Surrogate-model predictions for possibly hypothetical materials

Q: What does ML-DFT-r2SCAN give for the (201) surface of NaTl3Ag2Mg2Hg2S10 [C222]?
A: The IP is 5.60 eV.

Task: estimate the ML-r2SCAN+rVV10 result for a (101) slab of KH₂PO₄ [Cc].
Answer: IP 6.59 eV

Q: What does ML-DFT-PBEsol give for a (111̄) slab of Ca₂SrO₃ [C2/m]?
A: The IP is 3.83 eV.

Task: estimate the ML-DFT-r2SCAN result for a (21̄1̄2) slab of Mg₂SrF₆ [P3̄1m].
Answer: IP 8.55 eV